Machine-learning estimates, not calculations

## rutile germanium dioxide in P4_2/mnm, N incorporated on the O sublattice paired with a Mn interstitial defect
estimated HSE06 results
remark: shallow levels aren't counted
transition level below conduction band (+1/0): 0.75 eV